Machine-learning estimates for possibly hypothetical materials.

With ML-r2SCAN+rVV10, we obtain for Sr2GaSbN (space group P21/m) an average imaginary part of the interband relative permittivity (800–2500 nm) of 4.1.

With ML-r2SCAN, we obtain for VZn2Ni3Pt3 intermetallic (space group R-3m) an average imaginary part of the interband relative permittivity (800–2500 nm) of 58.9.